Surrogate-model predictions

- low quartz (silicon dioxide), Zn-for-Si substitution neighboring a Cu-for-Si substitution: ML-predicted hybrid DFT (HSE06) binding energy (neutral defects, positive means attraction) 1.71 eV
- diamond cubic Si [Fd-3m], interstitial Cu next to interstitial F: estimated hybrid DFT (HSE06) binding energy (Cu_i^1+ + F_i^1- ⇌ (Cu_i–F_i)^0, positive means attraction) 0.86 eV
- monoclinic HfO2 [P21/c], Mo on Hf's site next to Si on Hf's site: ML-estimated hybrid DFT (HSE06) binding energy (Mo_Hf^1- + Si_Hf^2- ⇌ (Mo_Hf–Si_Hf)^3-, positive means attraction) -0.37 eV
- HfSiO4 [I41/amd], B on Si's site next to P on Hf's site: estimated hybrid DFT (HSE06) binding energy (neutral defects, positive means attraction) 4.56 eV
- alpha-aluminium oxide, Li at an interstitial site neighboring a Cl-for-O substitution: ML-hybrid DFT (HSE06) binding energy (Fermi level in the middle of the gap, positive means attraction) -0.19 eV
- monoclinic zirconium oxide, Mg-for-Zr substitution neighboring a Ca-for-Zr substitution: estimated hybrid DFT (HSE06) binding energy (Ca_Zr^2- + Mg_Zr^0 ⇌ (Ca_Zr–Mg_Zr)^2-, positive means attraction) 0.81 eV
- diamond (carbon), vanadium at an interstitial site neighboring substitutional As: ML-hybrid DFT (HSE06) binding energy (As_C^1+ + vanadium_i^0 ⇌ (As_C–vanadium_i)^1+, positive means attraction) 1.26 eV
- rutile GeO2 [P42/mnm], vacancy of O next to interstitial Cr: ML-hybrid DFT (HSE06) binding energy (neutral defects, positive means attraction) 1.67 eV
- hafnium zirconate [Pc], O self-interstitial neighboring Li at an interstitial site, an ordered alloy: ML-predicted hybrid DFT (HSE06) binding energy (Fermi level at the host's own trapped hole's level, positive means attraction) -0.75 eV
- zinc-blende GaP [F-43m], Se on P's site next to Si on Ga's site: ML-hybrid DFT (HSE06) binding energy (Fermi level at the conduction band minimum, positive means attraction) -0.17 eV
- indium gallium zinc oxide [P2/m], O vacancy neighboring an As-for-O substitution, an ordered alloy: ML-predicted hybrid DFT (HSE06) binding energy (neutral defects, positive means attraction) 1.41 eV
- 3C-SiC [F-43m], Ni on Si's site next to interstitial O: surrogate hybrid DFT (HSE06) binding energy (Ni_Si^0 + O_i^1+ ⇌ (Ni_Si–O_i)^1+, positive means attraction) 1 eV
- 2H-molybdenum(IV) sulfide, H at an interstitial site neighboring a Mg-for-Mo substitution: ML-predicted hybrid DFT (HSE06) binding energy (Fermi level in the middle of the gap, positive means attraction) 1.43 eV
- periclase (magnesia), Zn-for-Mg substitution neighboring a Sn-for-Mg substitution: estimated hybrid DFT (HSE06) binding energy (neutral defects, positive means attraction) 0.26 eV
- wurtzite gallium(III) nitride [P6_3mc], Ge-for-Ga substitution neighboring a Ca-for-Ga substitution: ML-hybrid DFT (HSE06) binding energy (Ca_Ga^1- + Ge_Ga^1+ ⇌ (Ca_Ga–Ge_Ga)^0, positive means attraction) 0.56 eV
- zinc-blende ZnSe, S-for-Se substitution neighboring an In-for-Zn substitution: surrogate hybrid DFT (HSE06) binding energy (neutral defects, positive means attraction) 0.11 eV
- wurtzite aluminium nitride [P6_3mc], Ta-for-Al substitution neighboring a B-for-Al substitution: surrogate hybrid DFT (HSE06) binding energy (B_Al^0 + Ta_Al^2- ⇌ (B_Al–Ta_Al)^2-, positive means attraction) 0.73 eV
- diamond-cubic germanium, substitutional Sn neighboring substitutional O: surrogate hybrid DFT (HSE06) binding energy (O_Ge^2- + Sn_Ge^0 ⇌ (O_Ge–Sn_Ge)^2-, positive means attraction) 0.59 eV
- anatase TiO2 [I41/amd], C on Ti's site next to interstitial Li: ML-predicted hybrid DFT (HSE06) binding energy (C_Ti^1+ + Li_i^1+ ⇌ (C_Ti–Li_i)^2+, positive means attraction) 0.56 eV
- wurtzite zinc(II) oxide [P6_3mc], Re-for-Zn substitution neighboring a P-for-O substitution: ML-estimated hybrid DFT (HSE06) binding energy (neutral defects, positive means attraction) 2.24 eV
- bixbyite indium sesquioxide [Ia-3], Ge-for-In substitution neighboring a Be-for-In substitution: surrogate hybrid DFT (HSE06) binding energy (neutral defects, positive means attraction) 1.9 eV
- c-boron nitride, Sr-for-B substitution neighboring a Sr-for-B substitution: ML-hybrid DFT (HSE06) binding energy (Fermi level at the conduction band minimum, positive means attraction) -0.2 eV
- zinc-blende gallium(III) arsenide [F-43m], F-for-As substitution neighboring a C-for-As substitution: surrogate hybrid DFT (HSE06) binding energy (C_As^1- + F_As^1+ ⇌ (C_As–F_As)^0, positive means attraction) 0.43 eV
- β-gallia, H at an interstitial site neighboring Cl at an interstitial site: estimated hybrid DFT (HSE06) binding energy (neutral defects, positive means attraction) 1.57 eV
- β-trisilicon tetranitride, C at an interstitial site neighboring a P-for-Si substitution: estimated hybrid DFT (HSE06) binding energy (neutral defects, positive means attraction) 2.82 eV
- hexagonal La2O3 [P-3m1], Be on La's site next to Ga on La's site: surrogate hybrid DFT (HSE06) binding energy (Be_La^1+ + Ga_La^1+ ⇌ (Be_La–Ga_La)^2+, positive means attraction) 0.64 eV
- cubic yttrium(III) oxide, Sc-for-Y substitution neighboring a Ge-for-Y substitution: ML-estimated hybrid DFT (HSE06) binding energy (Ge_Y^1+ + Sc_Y^1+ ⇌ (Ge_Y–Sc_Y)^2+, positive means attraction) 0.31 eV
- zinc-blende InP [F-43m], O on P's site next to a vacancy of P: ML-hybrid DFT (HSE06) binding energy (O_P^1+ + V_P^1- ⇌ (O_P–V_P)^0, positive means attraction) 0.83 eV
- Si2N2O [Cmc21], Ba on Si's site next to P on O's site: surrogate hybrid DFT (HSE06) binding energy (neutral defects, positive means attraction) 2.71 eV
- tetragonal strontium titanium oxide [I4/mcm], Sc-for-Sr substitution neighboring a Mg-for-Ti substitution: ML-estimated hybrid DFT (HSE06) binding energy (Mg_Ti^2- + Sc_Sr^1+ ⇌ (Mg_Ti–Sc_Sr)^1-, positive means attraction) 0.11 eV
- CaF2 [Fm-3m], Ag on Ca's site next to Y on Ca's site: ML-hybrid DFT (HSE06) binding energy (Ag_Ca^1+ + Y_Ca^1+ ⇌ (Ag_Ca–Y_Ca)^2+, positive means attraction) -0.11 eV